Predictions of a model fitted to DFT for possibly hypothetical materials (not calculations).

With ML-r2SCAN meta-GGA, we obtain for the (20-1) surface plane of monoclinic Sc6Ga5S [C2/m, monoclinic] a surface energy of 1.14 J/m2.
With ML-r2SCAN meta-GGA, we obtain for the (011) surface plane of orthorhombic RaTeS3 [Pnma, orthorhombic] a surface energy of 0.26 J/m2.
With ML-r2SCAN meta-GGA, we obtain for the (100) surface plane of tetragonal CuHg2CaSe4 [I-42m, tetragonal] a surface energy of 0.25 J/m2.
With ML-r2SCAN meta-GGA, we obtain for the (100) surface plane of tetragonal PdPtS2 [P42/m, tetragonal] a surface energy of 1.05 J/m2.
With ML-r2SCAN meta-GGA, we obtain for the (01-12) surface plane of rhombohedral FeRh3Ge4 [R3, rhombohedral] a surface energy of 1.19 J/m2.
Calculations on the (100) surface plane of orthorhombic Ba2PtO4 [Pbca, orthorhombic] with ML-r2SCAN meta-GGA yield a surface energy of 0.67 J/m2.
With ML-r2SCAN meta-GGA, we obtain for the (010) surface plane of monoclinic Pb2TlF7 [P21/c, monoclinic] a surface energy of 0.31 J/m2.
With ML-r2SCAN meta-GGA, we obtain for the (10-1) surface of Li11InCr6O24 [P1] a surface energy of 0.42 J/m2.